# A fitted model's guesses for real and hypothetical materials (not calculations)

We ran ML-HSE on Ag$_{15}$Nb$_{2}$S$_{20}$V$_{3}$(101) surface (P-42m) (from the bulk band edges) and found that its ionization energy is 5.7 eV. We ran ML-r²SCAN on SeZn(01-11) surface (P-3m1) (from the bulk band edges) and found that its ionization energy is 5.9 eV. We ran ML-HSE on the (20-21) surface of Mn4GeSe2 (P-3m1) (from the bulk band edges) and found that its ionization energy is 5.3 eV. We ran ML-r²SCAN+rVV10 on AsCa$_{3}$I$_{3}$(110) surface (I4$_{1}$32) (from the bulk band edges) and found that its ionization energy is 5.2 eV. When FeO$_{10}$Te$_{2}$V$_{2}$(101) surface (P-1) (from the bulk band edges) is calculated with ML-r²SCAN+U, the ionization energy is 5.6 eV. When FMo$_{3}$O$_{11}$V(102) surface (P1) (from the bulk band edges) is calculated with ML-r²SCAN+U, the ionization energy is 8.8 eV. When C$_{8}$H$_{14}$CdCl$_{2}$N$_{6}$O$_{2}$(20-3) surface (P-1) (from the bulk band edges) is calculated with ML-HSE, the ionization energy is 7.3 eV. We ran ML-HSE on the (110) surface of Al2AsP (I-42d) (from the bulk band edges) and found that its ionization energy is 6.0 eV. When O$_{6}$S$_{2}$Sn(10-2) surface (P2$_{1}$/c) (from the bulk band edges) is calculated with ML-r²SCAN, the ionization energy is 8.4 eV. When Ga$_{4}$O$_{7}$Ra(100) surface (Pnma) (from the bulk band edges) is calculated with ML-HSE, the ionization energy is 7.0 eV. When Cu$_{3}$PTe$_{4}$(031) surface (P-1) (from the bulk band edges) is calculated with ML-HSE, the ionization energy is 5.1 eV. We ran ML-HSE on CoCs$_{6}$SSe$_{3}$(10-10) surface (P6$_{3}$mc) (from the bulk band edges) and found that its ionization energy is 2.8 eV. When AlBePSe(10-12) surface (P3m1) (from the bulk band edges) is calculated with ML-HSE, the ionization energy is 6.3 eV. When Ca$_{3}$Ga$_{2}$O$_{14}$Zr$_{4}$(100) surface (C2) (from the bulk band edges) is calculated with ML-HSE, the ionization energy is 6.6 eV. When the (10-12) surface of BiInWO6 (P-31c) (from the bulk band edges) is calculated with ML-r²SCAN, the ionization energy is 6.5 eV. When BiO$_{3}$Sc(001) surface (P2$_{1}$/m) (from the bulk band edges) is calculated with ML-HSE, the ionization energy is 5.7 eV. When the (110) surface of BiHfNbO6 (P42nm) (from the bulk band edges) is calculated with ML-r²SCAN, the ionization energy is 6.6 eV. When BiF$_{6}$K(11-20) surface (R-3) (from the bulk band edges) is calculated with ML-HSE, the ionization energy is 11.6 eV. When Ca$_{2}$Ge$_{2}$O$_{10}$TiZr(110) surface (P-1) (from the bulk band edges) is calculated with ML-r²SCAN, the ionization energy is 7.4 eV. When Ag$_{5}$Dy$_{3}$O$_{12}$Rb$_{10}$(010) surface (P2$_{1}$2$_{1}$2$_{1}$) (from the bulk band edges) is calculated with ML-r²SCAN (remark: 4f levels left out), the ionization energy is 2.8 eV. When B$_{2}$F$_{36}$K$_{4}$La$_{6}$Mg$_{3}$(011) surface (P-1) (from the bulk band edges) is calculated with ML-r²SCAN, the ionization energy is 9.1 eV. When C$_{2}$H$_{9}$BKN(001) surface (P2$_{1}$/c) (from the bulk band edges) is calculated with ML-r²SCAN+rVV10, the ionization energy is 5.4 eV. We ran ML-HSE on FeO$_{6}$Sr$_{2}$Ta(110) surface (Fm-3m) (from the bulk band edges) and found that its ionization energy is 7.4 eV. When Ca$_{6}$N$_{5}$Ru(10-12) surface (P6$_{3}$/mcm) (from the bulk band edges) is calculated with ML-r²SCAN, the ionization energy is 2.4 eV. When Ca$_{2}$Cs$_{3}$N$_{6}$O$_{14}$Sc(0001) surface (P6$_{3}$/mmc) (from the bulk band edges) is calculated with ML-r²SCAN, the ionization energy is 4.5 eV. We ran ML-r²SCAN on the (001) surface of Sr3CaRu2H12 (P-4m2) (from the bulk band edges) and found that its ionization energy is 4.1 eV. We ran ML-HSE on BaCa$_{2}$Se$_{3}$(10-10) surface (P-3m1) (from the bulk band edges) and found that its ionization energy is 4.3 eV. We ran ML-HSE on the (100) surface of Sr2ZnAs2 (Cmc21) (from the bulk band edges) and found that its ionization energy is 3.8 eV. We ran ML-HSE on Ca$_{2}$Li$_{10}$O$_{7}$(0001) surface (P-3m1) (from the bulk band edges) and found that its ionization energy is 4.4 eV. We ran ML-r²SCAN+rVV10 on MgSb$_{2}$Si(110) surface (I-42d) (from the bulk band edges) and found that its ionization energy is 4.9 eV. We ran ML-r²SCAN on CuMg$_{2}$O$_{18}$Ru$_{6}$(031) surface (Imma) (from the bulk band edges) and found that its ionization energy is 6.4 eV. We ran ML-r²SCAN+U on BiFeO$_{3}$(011) surface (Pnma) (from the bulk band edges) and found that its ionization energy is 5.3 eV.